rhombohedral ZrGa2Zn6 (#166)
functional: ML-r2SCAN
stiffness coefficient c44: 43.4 GPa

Ba2Ag2As2S (I4/mmm)
functional: ML-r2SCAN+rVV10
stiffness coefficient c44: 21.4 GPa

orthorhombic MgHf3N4 (#65)
functional: ML-r2SCAN
stiffness coefficient c44: 174.8 GPa

Ca2Cu2HfS5 (C2/m)
functional: ML-r2SCAN
stiffness coefficient c44: 29.0 GPa

monoclinic Na4ZnO3 (#14)
functional: ML-r2SCAN+rVV10
stiffness coefficient c44: 30.4 GPa

tetragonal NpAg9Ge4 (#140)
functional: ML-r2SCAN
stiffness coefficient c44: 26.6 GPa

tetragonal ZrRh4Mg2Cu (#123)
functional: ML-r2SCAN
stiffness coefficient c44: 86.7 GPa

orthorhombic Tb2OsC6 (#55)
functional: ML-r2SCAN
stiffness coefficient c44: 82.6 GPa

tetragonal MoMnRh6 (#123)
functional: ML-r2SCAN
stiffness coefficient c44: 184.1 GPa

Sr2Y3In5 (P-4m2)
functional: ML-r2SCAN
stiffness coefficient c44: 36.0 GPa

monoclinic TaTiCo9Ge4 (#8)
functional: ML-r2SCAN
stiffness coefficient c44: 93.0 GPa

tetragonal FeOsCu (#129)
functional: ML-r2SCAN
stiffness coefficient c44: 128.0 GPa

Cd2InTaO6 (R3)
functional: ML-r2SCAN+U
stiffness coefficient c44: 61.3 GPa

tetragonal Ta2Co2AlSb (#122)
functional: ML-r2SCAN
stiffness coefficient c44: 100.0 GPa

monoclinic Li4GeS4 (#9)
functional: ML-r2SCAN+rVV10
stiffness coefficient c44: 18.2 GPa

tetragonal CaWNiAs2 (#119)
functional: ML-r2SCAN
stiffness coefficient c44: 9.4 GPa